Surrogate-model predictions

With ML-predicted r2SCAN+rVV10, we obtain for orthorhombic CaAg(111)/body-centered cubic V(100) a work of separation of 2.14 J/m².
With ML-predicted r2SCAN+rVV10, we obtain for layered LiNbO2(0001)/trigonal GaPO4(0001) a work of separation of 1.86 J/m².
With ML-predicted r2SCAN+rVV10, we obtain for hexagonal PtSn(10-10)/cubic Ge(100) (remark: this method failed a lab check: work of separation) a work of separation of 1.89 J/m².
With ML-predicted r2SCAN+rVV10, we obtain for Fm-3m Pd(111) on Cmcm Fe3Al2Si4(010) a work of separation of 4.35 J/m².